Estimates for ideal, clean interfaces

tetragonal Ca4Sb2O(001) deposited on orthorhombic barium chloride (100); ML-predicted r2SCAN+rVV10; work of separation 0.59 J/m²